Machine-learning estimates, not calculations

When LaMg<sub>3</sub>(110) deposited on Ba<sub>3</sub>GeO(010) is calculated with surrogate r2SCAN+rVV10 (remark: this method failed a lab check: work of separation), the work of interfacial separation is 1.13 J/m^2.
When Ti<sub>4</sub>O<sub>5</sub>(100) deposited on ScAl<sub>3</sub>(100) is calculated with surrogate r2SCAN+rVV10, the work of interfacial separation is 2.14 J/m^2.
We ran surrogate r2SCAN+rVV10 on Ir<sub>2</sub>P(100) deposited on Gd<sub>2</sub>BiO<sub>2</sub>(103) and found that its work of interfacial separation is 2.78 J/m^2.
When TbMg(110) deposited on CoSi(110) is calculated with surrogate r2SCAN+rVV10, the work of interfacial separation is 2.88 J/m^2.